Machine-learning estimates, not calculations

## HfO2 (space group Pca21), N on O's site next to P on Hf's site
estimated hybrid DFT (HSE06) results
remark: shallow levels aren't counted
(6+/4+) defect level above the top of the valence band: 0.94 eV